Output of a DFT surrogate for possibly hypothetical materials (not calculations):

| Formula | Functional | Contact potential difference Φ(film) − Φ(substrate) [eV] |
|---|---|---|
| Cmcm YSi(111) on I4/mcm Ta2B(001), fit 3 | ML-r2SCAN+rVV10 | -1.41 |
| Fe (111) on FeRh (100) | ML-r2SCAN+rVV10 | -0.33 |